A fitted model's guesses for known or invented materials.

With ML-r2SCAN, we obtain for GaTa/a-SiO$_2$ (remark: a learned potential made the glass) a unrelaxed work of separation of 0.35 J/m².